Properties predicted by machine learning for materials that may not exist.

With ML-r2SCAN+rVV10, we obtain for C13K9Cu2N3O4 in P-1 a me* of 2.74 m₀.